A fitted model's guesses (not simulated directly)

Task: estimate the ML-r2SCAN+rVV10, against HSE06's band edges result for an interstitial H atom (Hᵢ) in Be₁₃S₁₅Zn [P3m1, No. 156].
Answer: energy separation between the deepest defect level and the nearest band edge 0.84 eV

Task: estimate the ML-r²SCAN result for AuCaPt [Imm2, No. 44].
Answer: resistivity × MFP along the best axis 16.4 ×10⁻¹⁶ Ω m²

Task: estimate the ML-r²SCAN result for IrPd₂Zn₄ [I4/mmm, No. 139].
Answer: minimum Drude plasma frequency over polarization directions 4.74 eV

Q: What does ML-r²SCAN give for CaIrSb₂ [P4/nmm, No. 129]?
A: The plasma frequency along the direction where it is lowest is 1.72 eV.